Surrogate-model predictions for possibly hypothetical materials.

We ran ML-DFT-r2SCAN on a film of NbGe2 on c-BN(110) and found that its γ_int is 3.8 J/m2.

When a film of Y3Au2 on 3C-SiC(110) is calculated with ML-DFT-r2SCAN, the γ_int is 1.5 J/m2.

We ran ML-DFT-r2SCAN on a film of Ta2AlC on Ge(111) and found that its γ_int is 0.6 J/m2.

When a film of ReO3 on 3C-SiC(110) is calculated with ML-DFT-r2SCAN, the γ_int is -2.7 J/m2.

We ran ML-DFT-r2SCAN on NbC on ZnTe(001) and found that its γ_int is 1.0 J/m2.

When a film of TiGa3 on CdSe(10-10) is calculated with ML-DFT-r2SCAN, the γ_int is 0.8 J/m2.

When a film of TaSi2 on AlGaN2(0001) is calculated with ML-DFT-r2SCAN, the γ_int is 1.8 J/m2.

We ran ML-DFT-r2SCAN on a film of Sc5Si3 on 3C-SiC(001) and found that its γ_int is 1.8 J/m2.

We ran ML-DFT-r2SCAN on a film of ZrAl3 on ZnTe(001) and found that its γ_int is 0.9 J/m2.

We ran ML-DFT-r2SCAN on Pt2Si on BP(110) and found that its γ_int is 1.5 J/m2.

We ran ML-DFT-r2SCAN on a film of ScPd on CdZnTe2(001) and found that its γ_int is 0.0 J/m2.

We ran ML-DFT-r2SCAN on a film of PdCoO2 on ZnO(000-1) and found that its γ_int is -0.1 J/m2.

We ran ML-DFT-r2SCAN on Nb2AlC on c-BN(110) and found that its γ_int is 2.8 J/m2.

We ran ML-DFT-r2SCAN on a film of NbCr2 on Ga2AsSb(001) and found that its γ_int is 0.7 J/m2.

We ran ML-DFT-r2SCAN on a film of Pd3B on Ga2AsP(001) and found that its γ_int is 0.5 J/m2.

When Ti5Ge3 on BAs(110) is calculated with ML-DFT-r2SCAN, the γ_int is 0.8 J/m2.

When a film of AuZn on 3C-SiC(001) is calculated with ML-DFT-r2SCAN, the γ_int is 1.3 J/m2.

When a film of RhPb2 on Si(001), with Ca segregation is calculated with ML-DFT-r2SCAN, the γ_int is 0.0 J/m2.

When a film of PdSi on β-Ga2O3(001) is calculated with ML-DFT-r2SCAN, the γ_int is 0.6 J/m2.

We ran ML-DFT-r2SCAN on a film of YPt2 on 3C-SiC(001) and found that its γ_int is 1.1 J/m2.

We ran ML-DFT-r2SCAN on a film of GdSi2 on AlGaAs2(001) and found that its γ_int is -0.4 J/m2.

When a film of Zr on AlGaN2(10-10) is calculated with ML-DFT-r2SCAN, the γ_int is -2.2 J/m2.

When Sc5Si3 on CdSe(10-10) is calculated with ML-DFT-r2SCAN, the γ_int is -1.0 J/m2.

We ran ML-DFT-r2SCAN on a film of ScB2 on GaAs(110) and found that its γ_int is 1.0 J/m2.

When VSb2 on β-Ga2O3(001) is calculated with ML-DFT-r2SCAN, the γ_int is 1.0 J/m2.

We ran ML-DFT-r2SCAN on HfPd3 on BeTe(001) and found that its γ_int is 1.2 J/m2.

When a film of Nb3Pt on O-terminated diamond(001) is calculated with ML-DFT-r2SCAN, the γ_int is -3.5 J/m2.

When PdSn4 on ZnO(0001) is calculated with ML-DFT-r2SCAN, the γ_int is 0.8 J/m2.

We ran ML-DFT-r2SCAN on a film of MoNi3 on AlN(10-10) and found that its γ_int is 2.6 J/m2.

When a film of Nb5Si3 on ZnTe(110) is calculated with ML-DFT-r2SCAN, the γ_int is 1.4 J/m2.

We ran ML-DFT-r2SCAN on WIr3 on InAlAs2(001) and found that its γ_int is 1.3 J/m2.

We ran ML-DFT-r2SCAN on AuPb2 on InAlP2(001) and found that its γ_int is 0.7 J/m2.